These calculated values have been blurred a little, so none is exact.

Within approximate HSE06 hybrid DFT, the acceptor level (0/−) below E_c for a selenium–vacancy defect pair (Se_S–V_Mo) in 2H-molybdenum disulfide comes to 0.91 eV.
Based on approximate HSE06 hybrid DFT, the transition level (5+/3+) below E_c for B on Al's site next to C on N's site in wurtzite AlN (P63mc) (remark: B_Al–C_N(+5) has rearranged away from the named sites; B_Al–C_N(+5) may not be converged; B_Al–C_N(+3) has rearranged away from the named sites) is estimated at 5.45 eV.
Approximate HSE06 hybrid DFT predicts the transition level (3+/+) below E_c for a fluorine–germanium defect pair (F_C–Ge_Si) in 4H-silicon carbide (P63mc) to be about 1.9 eV.
Going by approximate HSE06 hybrid DFT, the transition level (3+/+) below E_c for a germanium–vacancy defect pair (Ge_Y–V_O) in cubic yttrium oxide (Ia-3) should be 3.07 eV.
Result for La on Ca's site next to Na on Ca's site in CaF2 (Fm-3m), approximate HSE06 hybrid DFT level, acceptor level (0/−) below E_c: about 0.55 eV.
Evaluating the transition level (+/−) below E_c for a tin–fluorine defect pair (Sn_Ge–F_i) in zinc-blende Si0.5Ge0.5 (an ordered alloy) with approximate HSE06 hybrid DFT gives about 0.77 eV.
The approximate HSE06 hybrid DFT data give the donor level (+/0) below E_c for an arsenic–hydrogen defect pair (As_B–H_i) in cubic boron arsenide (F-43m) as about -0.3 eV.
This section concerns a magnesium atom occupying a silicon lattice site in α-quartz silica, whose double acceptor level (−/2−) below E_c in approximate HSE06 hybrid DFT is 5.35 eV.
The approximate HSE06 hybrid DFT prediction for the double acceptor level (−/2−) below E_c of a zinc–nickel defect pair (Zn_Si–Ni_i) in diamond cubic silicon (Fd-3m) (remark: at or just beyond a band edge in HSE06) is about -0.4 eV.
For a nitrogen atom occupying an oxygen lattice site in hexagonal lanthanum oxide (P-3m1) (remark: the host may rearrange around N_O(+2)), the approximate HSE06 hybrid DFT transition level (2+/0) below E_c is about 3.20 eV.
Result for a sulfur–tin defect pair (S_Si–Sn_Si) in diamond cubic silicon (Fd-3m), approximate HSE06 hybrid DFT level, donor level (+/0) below E_c: about 0.54 eV.
For a fluorine–yttrium defect pair (F_O–Y_Zr) in monoclinic zirconia, we find the approximate HSE06 hybrid DFT donor level (+/0) below E_c to be about 5.49 eV.
Property: transition level (3+/+) below E_c; system: a tungsten–oxygen defect pair (W_In–O_i) in IGZO (InGaZnO4) (P2/m, an ordered alloy); approximate HSE06 hybrid DFT value: 1.5 eV.
Approximate HSE06 hybrid DFT | an aluminum–silicon defect pair (Al_Y–Si_Y) in cubic yttrium oxide (Ia-3) | transition level (+/−) below E_c | about 0.94 eV
Note that the approximate HSE06 hybrid DFT double donor level (2+/+) below E_c for a fluorine–iron defect pair (F_O–Fe_Ga) in β-gallium oxide (C2/m) is 3.25 eV.
For a germanium–indium defect pair (Ge_Si–In_Si) in silicon-I (remark: Ge_Si–In_Si(+1) may not be converged; Ge_Si–In_Si(0) may not be converged; at or just beyond a band edge in HSE06), the donor level (+/0) below E_c at the approximate HSE06 hybrid DFT level of theory is about 1.87 eV.
For an aluminum–boron defect pair (Al_Si–B_Si) in 3C-silicon carbide (F-43m), approximate HSE06 hybrid DFT gives the double acceptor level (−/2−) below E_c as 1.02 eV.
Within the approximate HSE06 hybrid DFT approximation, the transition level (2+/0) below E_c for a carbon–hydrogen defect pair (C_N–H_i) in β-silicon nitride (P63/m) takes the value about 5.91 eV.
